Estimates for ideal, clean interfaces

When Cmce Ga(001) on Pnma ZrPtGe(001) is calculated with surrogate r2SCAN+rVV10, the W_sep is 2.6 J/m².

When Ta(110) on a Bi2O3(−101) (bismite structure) substrate is calculated with surrogate r2SCAN+rVV10 (remark: this method failed a lab check: a work of adhesion's change between two substrates), the W_sep is 2.7 J/m².

When orthorhombic PtSi(100) on top of β-K2SO4(001) is calculated with surrogate r2SCAN+rVV10 (remark: this method failed a lab check: work of separation), the W_sep is 0.7 J/m².

We ran surrogate r2SCAN+rVV10 on rhombohedral PdCoO2(01-12) on top of cubic KCl(110) (remark: this method failed a lab check: work of separation) and found that its W_sep is 0.8 J/m².

We ran surrogate r2SCAN+rVV10 on orthorhombic FeB(110) on top of rock-salt GdSb(100) and found that its W_sep is 2.3 J/m².

When rhombohedral Sb(0001) on top of rhombohedral ScCl3(0001) is calculated with surrogate r2SCAN+rVV10 (remark: this method failed a lab check: work of separation), the W_sep is 0.2 J/m².

We ran surrogate r2SCAN+rVV10 on cubic ZrRh3(110) on top of orthorhombic LaScO3(001) (remark: this method failed a lab check: work of separation) and found that its W_sep is 2.2 J/m².

When orthorhombic ZrTe5(010) on top of cubic Ge(111) is calculated with surrogate r2SCAN+rVV10 (remark: this method failed a lab check: work of separation), the W_sep is 0.6 J/m².

When α-Al(111) on top of cubic LiI(110) is calculated with surrogate r2SCAN+rVV10 (remark: this method failed a lab check: work of separation), the W_sep is 0.3 J/m².

We ran surrogate r2SCAN+rVV10 on Fm-3m Co2FeAl(110) on Cmcm Pd3Te2(010) and found that its W_sep is 2.6 J/m².

We ran surrogate r2SCAN+rVV10 on I4/mmm Mn2Au(001) on I4/mmm Ca4Sb2O(001) (remark: this method failed a lab check: work of separation) and found that its W_sep is 1.3 J/m².

We ran surrogate r2SCAN+rVV10 on tetragonal YSi2(001) on top of α-Pt2Si(100) and found that its W_sep is 2.9 J/m².

We ran surrogate r2SCAN+rVV10 on α2-Ti3Al(0001) on top of orthorhombic InVO4(010) (remark: this method failed a lab check: work of separation) and found that its W_sep is 3.6 J/m².

When P-62m TaN(10-11) on I4/mmm Ba4Sb2O(001) is calculated with surrogate r2SCAN+rVV10 (remark: this method failed a lab check: work of separation), the W_sep is 1.4 J/m².

We ran surrogate r2SCAN+rVV10 on Fm-3m NbC(100) on P63mc KSnAs(10-10) (remark: this method failed a lab check: work of separation) and found that its W_sep is 0.8 J/m².

We ran surrogate r2SCAN+rVV10 on Ta(110) on a WSi2(110) (molybdenum disilicide structure) substrate (remark: this method has passed no lab check, and failed one on pairs that react) and found that its W_sep is 5 J/m².

When orthorhombic CrB(111) on top of B2 YAg(111) is calculated with surrogate r2SCAN+rVV10, the W_sep is 2.7 J/m².

We ran surrogate r2SCAN+rVV10 on Fd-3m ScNi2(111) on Aea2 Si2CN4(100) (remark: this method failed a lab check: work of separation) and found that its W_sep is 2.1 J/m².

When tetragonal ZrSiSe(001) on top of orthorhombic SrSn(010) is calculated with surrogate r2SCAN+rVV10, the W_sep is 0.8 J/m².

When antifluorite Ir2P(100) on top of cubic Laves phase ScNi2(100) is calculated with surrogate r2SCAN+rVV10, the W_sep is 4.7 J/m².

We ran surrogate r2SCAN+rVV10 on C15 YRh2(100) on top of orthorhombic Cd2GeAs4(001) (remark: this method failed a lab check: work of separation) and found that its W_sep is 2.7 J/m².

When AgMg(110) on HfSi2(111) (C49 structure) is calculated with surrogate r2SCAN+rVV10 (remark: this method has passed no lab check, and failed one on pairs that react), the W_sep is 2 J/m².

We ran surrogate r2SCAN+rVV10 on Cmc21 SrBi2Ta2O9(110) on P42/mnm NiF2(110) and found that its W_sep is 0.9 J/m².

We ran surrogate r2SCAN+rVV10 on cubic MgPd(111) on top of cubic GaP(111)A (remark: this method failed a lab check: work of separation) and found that its W_sep is 2.3 J/m².